ML estimates

1. Cu3Si2NiMo3O14 (P21/m): ML-r2SCAN+rVV10 spacing between the uppermost valence band and the next one of like spin 0.009 eV